Machine-learning estimates, not calculations

According to ML-predicted HSE06, Na at an interstitial site in the first coordination shell of K at a site normally held by Hf in polar orthorhombic HfO2 has a binding energy (positive if they attract) (K_Hf(-3) + Na_i(+1) → K_Hf–Na_i(-2)) of 0.88 eV.

At the estimated HSE06 level, Ag on Ga's site next to Li on Ga's site in wurtzite GaN (space group P63mc) (remark: shallow levels aren't counted) shows a transition level above valence band (-2/-3) of 1.85 eV.

At the ML-HSE06 level, C replacing an O atom next to a Se_O substitution in theta-Al2O3 (remark: shallow levels aren't counted) shows a +2/0 level relative to the VBM of 2.54 eV.

According to estimated HSE06, the F_O-Cl_i complex in rutile TiO2 (space group P42/mnm) (remark: shallow levels aren't counted) has a ε(+2/+1) above the valence band maximum of 2.05 eV.

According to ML-predicted HSE06, Fe substituting for Ga and the Hf_Ga substitutional defect side by side in β-Ga2O3 (space group C2/m) has a fixed-charge binding energy for Fe_Ga(0) + Hf_Ga(+1) → Fe_Ga–Hf_Ga(+1) of 0.06 eV.

According to estimated HSE06, substitutional Ta on the Si sublattice diffusing with a Si vacancy with charge +2 in SiC (space group F-43m) (3C) has a hopping barrier for long-range diffusion of 6.08 eV.

According to surrogate HSE06, N on O's site next to interstitial O in alpha-quartz SiO2 has an energy released by the reaction N_O(-1) + O_i(0) → N_O–O_i(-1) of 1.98 eV.

At the ML-DFT-HSE06 level, the complex formed by a Se-on-N substitution and an interstitial vanadium atom in wurtzite aluminum nitride shows a binding energy (positive if they attract) (Se_N(+1) + vanadium_i(+1) → Se_N–vanadium_i(+2)) of -0.29 eV.

According to surrogate HSE06, a nearest-neighbor pair of an extra, interstitial Mn atom and Al at a C site in diamond has a binding energy of the pair in charge state +2 of 2.46 eV.

At the estimated HSE06 level, substitutional Mg on the Si site next to S at a site normally held by N in β-Si3N4 shows a binding energy evaluated at mid-gap of 1.84 eV.

According to ML-HSE06, a nearest-neighbor pair of a H_i interstitial and substitutional iodine on the oxygen sublattice in Hf0.5Zr0.5O2 in hafnia's polar orthorhombic form, with Hf and Zr in alternate (001) planes has an energy gain upon I_O(+5) + H_i(+1) → I_O–H_i(+6) of -0.33 eV.

According to ML-estimated HSE06, interstitial carbon diffusion in GeO2 (space group P3121) (α-quartz, charge +2) has an energy barrier for diffusion (excluding formation) of 1.38 eV.

At the surrogate HSE06 level, mobile interstitial Ge with charge +4 in rock-salt MgO shows a migration energy of 2.11 eV.

At the ML-predicted r2SCAN level, Ge in interstitial configuration in the +4 charge state in cubic BN shows an energy barrier for diffusion (excluding formation) of 3.42 eV.

At the ML-HSE06 level, the 1NN complex of a single W atom replacing Zr with one Nb atom in place of a host Zr atom in m-ZrO2 (remark: shallow levels aren't counted) shows a -1/-2 level relative to the VBM of 4.97 eV.

At the ML-estimated HSE06 level, the 1NN complex of an interstitial Cu atom with the C interstitial in bixbyite In2O3 shows a defect-pair binding energy for C_i(+2) + Cu_i(+1) → C_i–Cu_i(+3) of -0.12 eV.

At the surrogate HSE06 level, Ti on the Zn sublattice and C on the O sublattice side by side in wurtzite ZnO shows a binding energy (positive if they attract) (C_O(-1) + Ti_Zn(+2) → C_O–Ti_Zn(+1)) of 1.67 eV.

At the estimated HSE06 level, the Li_Ga-F_i complex in zinc-blende GaP shows a binding energy of the neutral pair of 1.93 eV.

According to surrogate HSE06, a nearest-neighbor pair of a Te atom occupying an O site and Sb substituting for Zn in InGaZnO4 (space group P2/m) (an ordered alloy) (remark: shallow levels aren't counted) has a +5/+3 charge-state transition energy above the VBM of 0.32 eV.

At the ML-predicted HSE06 level, a Mn atom at an interstitial site beside a Cu_Ga substitution in zinc-blende GaAs shows an energy lowering upon pairing, Cu_Ga(-2) + Mn_i(+1) → Cu_Ga–Mn_i(-1) of 1.07 eV.

At the ML-HSE06 level, the nearest-neighbour pair of Li occupying one Zr site and Lu at a site normally held by Si in ZrSiO4 (space group I41/amd) shows an energy lowering upon pairing, Li_Zr(-1) + Lu_Si(-1) → Li_Zr–Lu_Si(-2) of 1.05 eV.

At the estimated r2SCAN level, diffusing S interstitials [-2] in CaF2 (fluorite-type) shows a hopping barrier for long-range diffusion of 1.08 eV.

According to ML-HSE06, a nearest-neighbor pair of a rhenium atom occupying a lanthanum site and indium at a lanthanum site in hexagonal La2O3 (remark: shallow levels aren't counted) has a transition level above valence band (-1/-2) of 4.55 eV.

At the surrogate HSE06 level, interstitial Mn beside substitutional Sn on the Y sublattice in C-type Y2O3 shows a binding energy of the pair in charge state 0 of 1.27 eV.